Estimates for ideal, clean interfaces

ML-predicted r2SCAN+rVV10 gives P4/mmm CoPt(001) on I-42d CuAlTe2(001) (remark: this method failed a lab check: work of separation) an ideal work of separation (W_sep) of 2.3 J m⁻².

ML-predicted r2SCAN+rVV10 predicts that Ca₂ZnN₂(110) on Na₂O(110) has an ideal work of separation (W_sep) of 0.7 J m⁻².